# Output of a DFT surrogate for real and hypothetical materials

[ML-r²SCAN and HSE06] NaGdMn2O8 [#15]: electronic dielectric constant = 4.22
[ML-r²SCAN with HSE06 band edges] c-BN(001)/CoAl interface (remark: this method failed a lab check): Schottky barrier Φn = 2.90 eV
[ML-r²SCAN+rVV10] Ca12Te8SeS3 [#4], 300 K: lattice thermal conductivity without isotope scattering = 2.35 W/m-K
[ML-HSE] BiHo3S6 [#11], (100) slab, from the bulk band edges (remark: 4f levels left out): VBM depth below vacuum = 5.80 eV
[ML-r²SCAN+rVV10] Sb(0001) on Hf-ended SrHfO3(010) (orthorhombic perovskite structure) (remark: this method failed a lab check): ideal work of separation = 0.43 J/m^2
[ML-r²SCAN] Sc2Zn3Ni [#25]: modulus of elasticity in shear = 46.1 GPa
[ML-r²SCAN] CoNi4 [#87], (321) slab: energy of hydrogen adsorption with the regularized-restored SCAN (r²SCAN) functional = -0.60 eV
[ML-r²SCAN] TaBe2C2 [#164]: Drude plasma frequency = 5.83 eV
[ML-r²SCAN with HSE06 band edges] RhSn on O-terminated diamond(001) (remark: this method failed a lab check): Schottky barrier Φn = 3.30 eV
[ML-r²SCAN] amorphous SiTaAlOx (Si:Ta:Al = 51:29:20) (remark: a learned potential made the glass): estimated band gap including tail states = 3.78 eV
[ML-r²SCAN with HSE06 band edges] MnSi on c-BN(001) (remark: this method failed a lab check): Schottky barrier Φn = 3.07 eV
[ML-r²SCAN] P in Cu at 700 K: free energy of grain boundary segregation = -0.85 eV
[ML-r²SCAN+rVV10 with HSE06 band edges] cubic BaO(100)/orthorhombic P2O5(100) stack: valence band offset Ev(film) − Ev(substrate) = 5.89 eV
[ML-r²SCAN] La2ThPt9 [#123]: E_f = -1.01 eV/atom
[ML-r²SCAN+rVV10 with HSE06 band edges] hexagonal WS2(0001)/hexagonal ZnO(10-10) stack: valence band offset Ev(film) − Ev(substrate) = 1.10 eV
[ML-r²SCAN] amorphous TiTaPbOx (Ti:Ta:Pb = 45:37:18) (remark: a learned potential made the glass): static dielectric constant ε0 = 25.0